Estimates from a network trained on simulations for real and hypothetical materials

crystal; space group; system; method; remark; result
MgMoO4; C2/m; Mn on Mg's site; ML-HSE06; further charges may be stable; charge-state transition level (+/0) referenced to the VBM 2.4 eV
Fe₄SnSb₄As₃; #156; -; ML-r2SCAN; -; bulk modulus K 75 GPa
ScInGe; #189; Ge and In on each other's sites, charge: 0; ML-r2SCAN; -; close anti-site pair energy 0.4 eV
In–As–Te–S glass (27 at.% In, 17 at.% As, 22 at.% Te and 34 at.% S); -; -; ML-r2SCAN; a learned potential made the glass; static dielectric constant 19
Ga–Ge–Te glass (21 at.% Ga, 32 at.% Ge and 47 at.% Te); -; -; ML-r²SCAN with HSE06's shift; "a learned potential made the glass; this method failed a lab check"; predicted Tauc-plot optical bandgap 0.6 eV
monoclinic ZrSe₃(001)/cubic ZnSe₂(110) interface; -; -; ML-r²SCAN+rVV10 with HSE06 band edges; -; Ev(ZrSe₃) - Ev(ZnSe₂) -0.5 eV
Al0.25Ga0.75N/Cd0.25Zn0.75O on GaN(0001); -; -; ML-HSE06 + SOC; this method failed a lab check; Ev(Al₀.₂₅Ga₀.₇₅N) - Ev(Cd₀.₂₅Zn₀.₇₅O) -0.4 eV
Zn–Sn–Si–Se glass (25 at.% Zn, 14 at.% Sn, 33 at.% Si and 28 at.% Se); -; -; ML-r²SCAN with HSE06's shift; "a learned potential made the glass; this method failed a lab check"; predicted Tauc-plot optical bandgap 1.1 eV
CsKTbNdS₆; #2; -; ML-r²SCAN+rVV10; -; conduction-band effective mass 0.7 m0
strontium gallate (SrGa₂O₄); #173; -; ML-HSE06; -; predicted band gap 4.8 eV
Mg₆Sc₂Zn₆Si₁₂Pd₄Au₉; #35; -; ML-r2SCAN; -; predicted band gap 0.0 eV
Al₄W₃Ti₂O₂₁(101̄) surface; #7; -; ML-r2SCAN; -; surface energy σ 0.8 J/m^2